Estimates, from a fitted model

# ML-estimated point of fusion [K]; ML-estimated average atomic volume [Å³]; ML-estimated formation enthalpy [eV atom⁻¹]
NbLu = 1899 23 0.00
NaEuCl4 = 853 26 -2.4
Ta3Si2 = 2837 15.6 -0.57
K3AlO3 = 1244 17.5 -2.3
LiIO2 = 785 15.3 -1.1
EuCdSiSe4 = 1245 27 -1.2
Lu2FeO4 = 2218 13.1 -3.2
Na7Pd3F13 = 928 13.4 -2.4
F2 = 78.0 15.2 -0.22
Bi2CCl10 = 416 28 -0.75
K3GdBr6 [No. 225] = 965 36 -2.1
La2Pt3Si5 = 1931 17.9 -1.0
Re5Ni6O16 = 1747 10.1 -1.5
BaZn2Al2As4 [No. 8] = 1530 23 -0.66
K2MgTi5O12 = 1644 12.7 -3.1
Cs3GdCl6 = 1044 38 -2.4
Na3AlBr6 = 692 29 -1.7